Calculated results with some random noise added

Calculations on Si at a site normally held by Hf in the first coordination shell of Al at a site normally held by Si in hafnon (HfSiO4) with approximate HSE06 (remark: Al_Si–Si_Hf can rearrange into a lower defect) yield a binding energy with the Fermi level at mid-gap of 0.99 eV.
Calculations on the nearest-neighbour pair of Hf occupying one Si site and the N_O substitutional defect in α-quartz SiO2 with approximate HSE06 yield a complex binding energy, Hf_Si(0) + N_O(+1) → Hf_Si–N_O(+1) of 0.56 eV.
With approximate HSE06, we obtain for Y on the Al sublattice as a nearest neighbour of the C-on-O substitution in corundum (Al2O3) a pair binding energy at total charge 0 of 0.47 eV.
With approximate HSE06, we obtain for a P atom occupying a Si site beside a P_C substitution in 4H-SiC (P63mc) a binding energy (positive if they attract) (between neutral defects) of 1.06 eV.
Calculations on Ta on Hf's site next to Zr on Hf's site in polar orthorhombic HfO2 with approximate HSE06 (remark: some electrons of Ta_Hf(-3) may be the host's own) yield a defect-pair binding energy for Ta_Hf(-3) + Zr_Hf(0) → Ta_Hf–Zr_Hf(-3) of 0.22 eV.
With approximate HSE06, we obtain for a C_Si substitution next to Ga replacing a Si atom in silicon a complex binding energy, C_Si(0) + Ga_Si(-1) → C_Si–Ga_Si(-1) of 0.83 eV.
With approximate HSE06, we obtain for Al on Ga's site next to Hf on Ga's site in β-Ga2O3 a neutral-state association energy of 0.31 eV.
Calculations on the first-neighbour pair formed by an extra F atom between lattice sites and N occupying one O site in InGaZnO4 (P2/m) (an ordered alloy) with approximate HSE06 (remark: N_O–F_i(+1) can rearrange into a lower defect; the host may rearrange around N_O–F_i(+1); N_O–F_i can rearrange into a lower defect; the host may rearrange around N_O(+2); F_i can rearrange into a lower defect) yield a binding energy (positive if they attract) (N_O(+2) + F_i(-1) → N_O–F_i(+1)) of 2.26 eV.